Output of a DFT surrogate for materials that may not exist (not simulated directly):

Compound; Space group; Theory; Remark; Result
NaMg₃RuO₆; R-3c; ML-r2SCAN and HSE06; -; static permittivity 13.9
amorphous SiO₂/HfO₂ gate stack with 75% Sr–25% Sn oxide dipole layer; -; ML-DFT (r2SCAN); "a learned potential made the glass; this method failed a lab check; the HfO2 is largely crystalline"; threshold shift -0.914 V